Values estimated by a neural network (not calculations)

MoPb2 in I4/mcm, (112) surface
functional: ML-r2SCAN meta-GGA
work function: 3.99 eV

Ni₄Sc₃P₄ in Immm, #71
functional: ML-r2SCAN meta-GGA
plasma frequency: 2.60 eV